Estimates for ideal, clean interfaces

At the ML-estimated r2SCAN+rVV10 level, thulium(0001) [P6_3/mmc] grown on copper gallium oxide (01-12) [R-3m] (remark: this method failed a lab check: work of separation) shows a work of separation per unit area of 3.47 J/m^2. At the ML-estimated r2SCAN+rVV10 level, TaIr3(100) [Pm-3m] grown on Cu3Au(111) [Pm-3m] shows a work of separation per unit area of 4.06 J/m^2. At the ML-estimated r2SCAN+rVV10 level, chromium antimonide (10-10) [P6_3/mmc] grown on strontium sulfide (100) [Fm-3m] (remark: this method failed a lab check: work of separation) shows a work of separation per unit area of 0.32 J/m^2. At the ML-estimated r2SCAN+rVV10 level, P42/mnm FeGa3(101) on F-43m GaSb(110) shows a work of separation per unit area of 1.78 J/m^2. At the ML-estimated r2SCAN+rVV10 level, LaMg3(100) [Fm-3m] grown on gallium nitride (110) [F-43m] (remark: this method failed a lab check: work of separation) shows a work of separation per unit area of 2.15 J/m^2. According to ML-estimated r2SCAN+rVV10, the strontium(001)/PdCoO2(01−11) interface (remark: this method has passed no lab check, and failed one on pairs that react) has an interface separation energy of 2.84 J/m^2. According to ML-estimated r2SCAN+rVV10, the gold(001)/lithium carbonate (001) interface (remark: this method failed a lab check: a work of adhesion's change between two substrates) has an interface separation energy of 0.45 J/m^2. At the ML-estimated r2SCAN+rVV10 level, BST50(110) [I4mm] [perovskite (100)] grown on AgIn5Se8(001) [P-42m] shows a work of separation per unit area of 0.63 J/m^2.